Machine-learning estimates, not calculations

formula & functional & remark & work of separation [J/m²] \\
\hline
B2 TbZn(110)/monoclinic HfS$_{3}$(001) junction & ML-r²SCAN+rVV10 & this method failed a lab check: work of separation & 2.18 \\
MAX-phase Ti$_{2}$GaN(0001)/rhombohedral RbSmO$_{2}$(0001) junction & ML-r²SCAN+rVV10 & this method failed a lab check: work of separation & 0.45 \\
cubic SrO(100)/cuprite Cu$_{2}$O(110) junction & ML-r²SCAN+rVV10 & - & 1.55 \\
Chevrel-phase Mo$_{3}$Te$_{4}$(10$\bar{1}$1)/cubic Sr$_{3}$SnO(100) junction & ML-r²SCAN+rVV10 & - & 1.72 \\
I-4 Zr3Te(100) on Pm-3m TlBr(100) & ML-r²SCAN+rVV10 & this method failed a lab check: work of separation & 1.18 \\
orthorhombic Ca$_{3}$SiO(001)/tetragonal SnO$_{2}$(100) junction & ML-r²SCAN+rVV10 & - & 1.87 \\
cubic ScAl$_{3}$(110)/hexagonal NiAs(10$\bar{1}$0) junction & ML-r²SCAN+rVV10 & - & 2.41 \\
cubic TiN(100)/rhombohedral KPrS$_{2}$(0001) junction & ML-r²SCAN+rVV10 & this method failed a lab check: work of separation & 0.26 \\